Properties predicted by machine learning for possibly hypothetical materials (not simulated directly):

Q: What does ML-r²SCAN+U shifted to the HSE06 gap give for Mn2LiNaCl6 (space group R3, no. 146)?
A: The estimated onset–gap separation (E_onset − E_gap) is 0.151 eV.

Q: What does ML-r²SCAN shifted to the HSE06 gap with spin–orbit coupling give for Rb2Zn2Te2At6W (space group R3m, no. 160)?
A: The estimated onset–gap separation (E_onset − E_gap) is 0.187 eV.

Task: estimate the ML-r²SCAN+U shifted to the HSE06 gap result for Sm2CoS2O14Te2 (space group P-1, no. 2) (remark: 4f levels left out).
Answer: estimated onset–gap separation (E_onset − E_gap) 0.415 eV

Task: estimate the ML-r²SCAN+rVV10 shifted to the HSE06 gap result for NaN3H8 (space group C222_1, no. 20).
Answer: estimated onset–gap separation (E_onset − E_gap) 0.117 eV

Task: estimate the ML-r²SCAN+rVV10 shifted to the HSE06 gap result for CsPr(TeO3)2 (space group P-3m1) (remark: 4f levels left out).
Answer: estimated onset–gap separation (E_onset − E_gap) 0.184 eV

Task: estimate the ML-r²SCAN+rVV10 shifted to the HSE06 gap result for Bi2AgK5 (space group R-3m, no. 166).
Answer: estimated onset–gap separation (E_onset − E_gap) 0.529 eV

Q: What does ML-r²SCAN+rVV10 shifted to the HSE06 gap give for C9H6F3NOS (space group P2_1, no. 4)?
A: The estimated onset–gap separation (E_onset − E_gap) is 0.046 eV.

Q: What does ML-r²SCAN shifted to the HSE06 gap give for AgZrNaF6 (space group I-43m, no. 217)?
A: The estimated onset–gap separation (E_onset − E_gap) is 0.626 eV.

Q: What does ML-r²SCAN shifted to the HSE06 gap with spin–orbit coupling give for AuV6ScNpZr3O24 (space group Pca2_1, no. 29)?
A: The estimated onset–gap separation (E_onset − E_gap) is 0.078 eV.

Q: What does ML-r²SCAN+rVV10 shifted to the HSE06 gap give for Rb9Na3Tl4Sb8Au8 (space group Cm, no. 8)?
A: The estimated onset–gap separation (E_onset − E_gap) is 0.278 eV.

Q: What does ML-r²SCAN shifted to the HSE06 gap with spin–orbit coupling give for Ba3Lu2O6 (space group I4/mmm)?
A: The estimated onset–gap separation (E_onset − E_gap) is 0.593 eV.

Task: estimate the ML-r²SCAN+rVV10 shifted to the HSE06 gap result for Ca5OSe4 (space group P-3m1, no. 164).
Answer: estimated onset–gap separation (E_onset − E_gap) 0.656 eV